compound & space group & theory & result \\
\hline
1L GaSe/ZrSiS & - & ML-r²SCAN+rVV10 & Wad (unrelaxed) 0.3 J m-2 \\
rhombohedral MgTiO3(0001) on top of tetragonal Ba2PbO4(001) & - & ML-r²SCAN+rVV10 with HSE06 band edges & valence band step from Ba2PbO4 to MgTiO3 -1.2 eV \\
La3IrAu & Cmcm & ML-r²SCAN & intraband plasma frequency 2.8 eV \\
Al3Cr3Ga9AgP2Se20 & C2/c, no. 15 & ML-r²SCAN & electronic contribution to the dielectric constant from r2SCAN 8 \\